Task: estimate the ML-r²SCAN+rVV10 result for bilayer Ti$_{2}$PdTe$_{2}$ (remark: this method failed a lab check).
Answer: work of separation 0.38 J/m²

Q: What does ML-r²SCAN+rVV10 give for bilayer Ag$_{2}$MoS$_{4}$ (remark: this method failed a lab check)?
A: The work of separation is 0.24 J/m².

Task: estimate the ML-r²SCAN+rVV10 result for bilayer SnTe$_{2}$ (remark: this method failed a lab check).
Answer: work of separation 0.32 J/m²

Task: estimate the ML-r²SCAN+rVV10 result for bilayer TiP (remark: this method failed a lab check).
Answer: work of separation 0.42 J/m²

Task: estimate the ML-r²SCAN+rVV10 result for bilayer Ti$_{2}$LuTe$_{2}$ (remark: this method failed a lab check).
Answer: work of separation 0.40 J/m²

Q: What does ML-r²SCAN+rVV10 give for bilayer TaMoSe$_{4}$ (remark: this method failed a lab check)?
A: The work of separation is 0.37 J/m².

Q: What does ML-r²SCAN+rVV10 give for bilayer ScS$_{2}$ (remark: this method failed a lab check)?
A: The work of separation is 0.34 J/m².

Task: estimate the ML-r²SCAN+rVV10 result for bilayer ZnIn$_{2}$Se$_{4}$ (space group 186) (remark: this method failed a lab check).
Answer: work of separation 0.34 J/m²

Q: What does ML-r²SCAN+rVV10 give for bilayer Nb2PTe2 (remark: this method failed a lab check)?
A: The work of separation is 0.39 J/m².

Q: What does ML-r²SCAN+rVV10 give for bilayer CaFCl (remark: this method failed a lab check)?
A: The work of separation is 0.29 J/m².

Q: What does ML-r²SCAN+rVV10 give for bilayer BaPSi$_{3}$ (remark: this method failed a lab check)?
A: The work of separation is 0.37 J/m².

Q: What does ML-r²SCAN+rVV10 give for bilayer NbO$_{2}$ (remark: this method failed a lab check)?
A: The work of separation is 0.41 J/m².

Task: estimate the ML-r²SCAN+rVV10 result for bilayer MgGa2Se4 (remark: this method failed a lab check).
Answer: work of separation 0.25 J/m²

Q: What does ML-r²SCAN+rVV10 give for bilayer ZrBr (remark: this method failed a lab check)?
A: The work of separation is 0.28 J/m².

Q: What does ML-r²SCAN+rVV10 give for bilayer NbNiI$_{3}$ (remark: this method failed a lab check)?
A: The work of separation is 0.25 J/m².

Q: What does ML-r²SCAN+rVV10 give for bilayer TiTeSe (remark: this method failed a lab check)?
A: The work of separation is 0.33 J/m².

Task: estimate the ML-r²SCAN+rVV10 result for bilayer Na2Pt(OH)6 (remark: this method failed a lab check).
Answer: work of separation 0.62 J/m²

Q: What does ML-r²SCAN+rVV10 give for bilayer NbOF2 (remark: this method failed a lab check)?
A: The work of separation is 0.41 J/m².

Q: What does ML-r²SCAN+rVV10 give for bilayer Zr$_{2}$TeS$_{2}$ (remark: this method failed a lab check)?
A: The work of separation is 0.33 J/m².

Task: estimate the ML-r²SCAN+rVV10 result for bilayer Ti2AsTe2 (remark: this method failed a lab check).
Answer: work of separation 0.37 J/m²

Task: estimate the ML-r²SCAN+rVV10 result for bilayer TiNbS$_{4}$ (remark: this method failed a lab check).
Answer: work of separation 0.35 J/m²

Task: estimate the ML-r²SCAN+rVV10 result for bilayer Nb$_{2}$CS$_{2}$ in the 1T phase (remark: this method failed a lab check).
Answer: work of separation 0.39 J/m²

Task: estimate the ML-r²SCAN+rVV10 result for the MoPS₃ bilayer (remark: this method failed a lab check).
Answer: work of separation 0.30 J/m²

Task: estimate the ML-r²SCAN+rVV10 result for bilayer Sr3Fe2O5Cl2 (remark: this method failed a lab check).
Answer: work of separation 0.35 J/m²